Estimates for ideal, clean interfaces

When the VB(010)/Rh(110) interface is calculated with estimated r2SCAN+rVV10, the work of separation is 5.43 J/m².